These calculated values have been blurred a little, so none is exact.

For diffusion of interstitial Ca in monoclinic zirconium(IV) oxide (doubly positive), the upper bound on the migration barrier (in all three dimensions) at the approximate DFT (r2SCAN) level of theory is 2.71 eV.
Checked the approximate HSE06+SOC segregation energy from the bulk for B for Si in plane 5 (site 1, with 4 Si as neighbours) at a contact of amorphous Ti0.50Si0.50 on Si, sample 13 and got -0.76 eV.
For a zirconium disilicide (021) [Cmcm] contact to zirconium triselenide (001) [P2_1/m] (remark: this method failed a lab check: a barrier's change between two metals on one substrate), we find the approximate r2SCAN+rVV10 with HSE06 band edges hole barrier to be 0.68 eV.
The approximate LDA (VASP, on a learned potential's structure) functional places the segregation energy per defect for the Mo Σ9(114) GB with interstitial O (site 1), interstitial C (site 2) and substitutional C (small-volume site) at -1.94 eV.
Evaluating the transition level above valence band (+5/+3) for the Hf–N complex (Hf(Y)–N(O)) in cubic yttrium sesquioxide (Ia-3) (remark: Hf_Y–N_O(+5) may not be converged) with approximate PBE0 gives about 1.72 eV.
Next is phosphorus substituted for germanium or silicon at the interface of Ge grown on Si(001) (incorporated dose: 1.69x10^14 at/cm2), where approximate DFT (r2SCAN) puts the energy relative to the main interface site (in place of Si, in the third atomic layer of Si) at about -0.02 eV.
Result for diffusion of interstitial Sb in ordered ferroelectric hafnium zirconate (singly negative) (remark: In r2SCAN a form with the displaced host atom further from the guest, or the host further rearranged, lies up to 0.4 eV below the lowest compact form), approximate DFT (r2SCAN) level, upper bound on the migration barrier (within the (0 1 0) plane): about 1.53 eV.
If approximate DFT (r2SCAN) is used for a substitutional Bi impurity (Ge or Si site) at the Si0.5Ge0.5-on-Si(001) interface (incorporated dose: 1.69x10^14 at/cm2) (remark: the alloy is an ordered stand-in), the resulting energy relative to the main interface site (in place of Ge, in the first atomic layer of Si0.5Ge0.5) is about -0.03 eV.
Method: approximate hybrid DFT (HSE06); property: binding energy (positive if they attract) (between neutral defects); structure: Al on Zr's site next to F on O's site in HfZrO4 (Pc, an ordered alloy); value: about 4.98 eV.
Going by approximate DFT (r2SCAN), the solute-vacancy binding energy (positive if they attract) for Mo-vacancy-assisted migration of Mo-site Ga in bcc molybdenum should be 0.36 eV.
For a system consisting of the Mg–Si complex (Mg(Si)–Si(N)) in β-trisilicon tetranitride (P6_3/m), the approximate DFT (r2SCAN) transition level above valence band (+1/0) is 2.67 eV.
We consider the Sn–vacancy complex (Sn(Si)–V(Si)) in quartz (silicon(IV) oxide) (P3_221) (remark: Sn_Si–v_Si(-4) may not be converged; Sn_Si–v_Si can rearrange into a lower defect), for which the approximate hybrid DFT (HSE06) metastable transition level below conduction band (-3/-4) is 3.04 eV.
